Surrogate-model predictions for real and hypothetical materials (not simulated directly).

1. LaSn3(100) [Pm-3m] on Co(111) [Fm-3m]: ML-r2SCAN+rVV10 (remark: this method failed a lab check) work of separation 2.6 J m⁻²
2. Ca2Al21Fe8Ag (space group P4/nmm): ML-r²SCAN heat of formation -0.2 eV per atom
3. Mg4Co4Si4Ru3Rh (space group F-43m): ML-r²SCAN plasma frequency 4.1 eV
4. glassy Si–C (11 at.% Si and 89 at.% C, 2.855 g/cm3): ML-r2SCAN+rVV10 (remark: a learned potential made the glass) Young's modulus of elasticity 431 GPa